Estimated by a model fitted to DFT

Pb(001) deposited on N-terminated TaN(0001) (tungsten carbide type); surrogate r2SCAN+rVV10 (remark: this method has passed no lab check, and failed one on pairs that react); separation work: 1.55 J/m²
Cu₂ZnSnS₄(001)/GaAs(100) junction; surrogate r2SCAN+rVV10; ideal work of separation (W_sep): 2.43 J/m²
Bi₂Ru₂O₇(111)/SrF₂(111) junction; surrogate r2SCAN+rVV10 (remark: this method failed a lab check: work of separation); ideal work of separation (W_sep): 0.63 J/m²
P6/mmm HfB2(0001) on Pm-3m VIr3(111); surrogate r2SCAN+rVV10; ideal work of separation (W_sep): 6.16 J/m²
P4/mmm TaRu(110) on I4/mmm OsAl2(110); surrogate r2SCAN+rVV10 (remark: this method failed a lab check: work of separation); ideal work of separation (W_sep): 4.51 J/m²
ZnGeP₂(100)/SrMoO₄(001) junction; surrogate r2SCAN+rVV10; ideal work of separation (W_sep): 0.47 J/m²
RuO₂(101)/PdGe(101) junction; surrogate r2SCAN+rVV10; ideal work of separation (W_sep): 1.78 J/m²
P42/mnm MgSb2O6(100) on Pm-3m CsPbF3(100); surrogate r2SCAN+rVV10; ideal work of separation (W_sep): 0.62 J/m²
P63/mmc Ru(0001) on P42/nmc Nb4O5(100); surrogate r2SCAN+rVV10; ideal work of separation (W_sep): 4.01 J/m²
Ti₂O(10-10)/InF₃(11-20) junction; surrogate r2SCAN+rVV10 (remark: this method failed a lab check: work of separation); ideal work of separation (W_sep): 4.07 J/m²
Fd-3m C(100) on F-43m BN(110); surrogate r2SCAN+rVV10; ideal work of separation (W_sep): 3.71 J/m²
RuO₂(101)/Nb₃B₂(111) junction; surrogate r2SCAN+rVV10; ideal work of separation (W_sep): 4.57 J/m²
ScPt₃(111)/LaMg(100) junction; surrogate r2SCAN+rVV10; ideal work of separation (W_sep): 3.25 J/m²
NbSe₂(0001)/Nb₃Si₂(100) junction; surrogate r2SCAN+rVV10; ideal work of separation (W_sep): 2.11 J/m²
Cmcm CrB(010) on Fd-3m MgCu2(111); surrogate r2SCAN+rVV10; ideal work of separation (W_sep): 3.65 J/m²
La(001) deposited on C-terminated antiperovskite-structured Ti₃AlC(001); surrogate r2SCAN+rVV10 (remark: this method has passed no lab check, and failed one on pairs that react); separation work: 2.08 J/m²
fcc Co(100)/ScNbO₄(110) junction; surrogate r2SCAN+rVV10 (remark: this method failed a lab check: work of separation); ideal work of separation (W_sep): 1.3 J/m²
Nb(110)/Re(0001) junction; surrogate r2SCAN+rVV10; ideal work of separation (W_sep): 5.26 J/m²
Pm-3m ScPt3(111) on Pnma SrZnO2(001); surrogate r2SCAN+rVV10 (remark: this method failed a lab check: work of separation); ideal work of separation (W_sep): 1.96 J/m²
Tc(10-11)/CoSn₂(110) junction; surrogate r2SCAN+rVV10; ideal work of separation (W_sep): 3.5 J/m²
Sr(10-10)/VB(111) junction; surrogate r2SCAN+rVV10; ideal work of separation (W_sep): 1.97 J/m²
LaTaO₄(001)/AlP(110) junction; surrogate r2SCAN+rVV10; ideal work of separation (W_sep): 1.51 J/m²
LuIr₂(111)/Co₂MnAl(111) junction; surrogate r2SCAN+rVV10; ideal work of separation (W_sep): 4.78 J/m²
LiF(100)/cubic CdS(100) junction; surrogate r2SCAN+rVV10; ideal work of separation (W_sep): 0.38 J/m²